BaHf₀.₇₅Ti₀.₂₅O₃/LaLuO₃ heterostructure, (001) orientation, at the in-plane lattice constant of SrTiO₃; an ML model of a dielectric-dependent hybrid+SOC (remark: this method failed a lab check); valence-band offset (BaHf₀.₇₅Ti₀.₂₅O₃ minus LaLuO₃) -0.71 eV
PbZr₀.₂₅Sn₀.₇₅O₃/LaScO₃ heterostructure, (001) orientation, at the in-plane lattice constant of SrTiO₃; an ML model of a dielectric-dependent hybrid+SOC (remark: this method failed a lab check); valence-band offset (PbZr₀.₂₅Sn₀.₇₅O₃ minus LaScO₃) 0.58 eV
PbSnO3/Ba0.5Ca0.5Hf0.5Ti0.5O3 on NdScO3(001); an ML model of a dielectric-dependent hybrid+SOC (remark: this method failed a lab check); valence-band offset (PbSnO₃ minus Ba₀.₅Ca₀.₅Hf₀.₅Ti₀.₅O₃) 0.74 eV
BaGeO3/NaSbO3 on Sr0.5Pb0.5Hf0.75Sn0.25O3(001); an ML model of a dielectric-dependent hybrid+SOC (remark: this method failed a lab check); valence-band offset (BaGeO₃ minus NaSbO₃) 0.71 eV
CaTiO₃/LaLuO₃ heterostructure, (001) orientation, at the in-plane lattice constant of SrZr₀.₅Ti₀.₅O₃; an ML model of a dielectric-dependent hybrid+SOC (remark: this method failed a lab check); valence-band offset (CaTiO₃ minus LaLuO₃) -0.29 eV
BaZr₀.₇₅Hf₀.₂₅O₃/PbSnO₃ heterostructure, (001) orientation, at the in-plane lattice constant of Ba₀.₅Ca₀.₅HfO₃; an ML model of a dielectric-dependent hybrid+SOC (remark: this method failed a lab check); valence-band offset (BaZr₀.₇₅Hf₀.₂₅O₃ minus PbSnO₃) -0.80 eV
β-Ga₂O₃/β-AlGaO₃ heterostructure, (001) orientation, at the in-plane lattice constant of β-Al₁.₅In₀.₂₅Ga₀.₂₅O₃; an ML model of a dielectric-dependent hybrid+SOC (remark: this method failed a lab check); valence-band offset (β-Ga₂O₃ minus β-AlGaO₃) 0.11 eV
β-Al₀.₇₅In₀.₅Ga₀.₇₅O₃/β-Ga₂O₃ heterostructure, (001) orientation, at the in-plane lattice constant of β-Al₀.₅In₀.₂₅Ga₁.₂₅O₃; an ML model of a dielectric-dependent hybrid+SOC (remark: this method failed a lab check); valence-band offset (β-Al₀.₇₅In₀.₅Ga₀.₇₅O₃ minus β-Ga₂O₃) 0.08 eV